ML-r²SCAN gives a neutral As vacancy in TbAs [Fm-3m] (As-rich) a defect formation enthalpy ΔHf of 3.65 eV.
ML-r²SCAN predicts that a neutral Ba vacancy in Ba2TiO4 [I4/mmm] (Ba-rich) has a defect formation enthalpy ΔHf of 8.68 eV.